Task: estimate the ML-r²SCAN+rVV10 with HSE06 band edges result for the single-layer BiOBr/Sn (100) interface (remark: this method failed a lab check).
Answer: Φ$_{Bn}$ -0.33 eV

Task: estimate the ML-r²SCAN with HSE06 band edges result for Va$_{Ga}$ in Ca1 Ga1 O4 Y1 (#19) (remark: further charges may be stable).
Answer: ε(1+/0) − E$_v$ 1.59 eV